# Properties predicted by machine learning for known or invented materials

Task: estimate the ML-r2SCAN+rVV10 result for I4/mmm NbPd3(001) on an I-43m Ca4Al6O13(100) substrate (remark: this method failed a lab check).
Answer: W_sep 1.34 J/m²

Q: What does ML-r2SCAN give for Pd with V in solid solution (650 K)?
A: The grain boundary segregation free energy is -0.08 eV.

Q: What does ML-r2SCAN give for amorphous Al2O3 with a PtZn overlayer (remark: a learned potential made the glass; this method failed a lab check)?
A: The EWF is 4.33 eV.

Task: estimate the ML-HSE06 with spin–orbit coupling result for the interface of In0.4375Al0.4375Ga0.125Sb with AlxGa1−xSb (x = 0.3125), strained to GaSb (001) (remark: this method failed a lab check).
Answer: barrier height for holes going from In0.4375Al0.4375Ga0.125Sb to Al0.3125Ga0.6875Sb 0.08 eV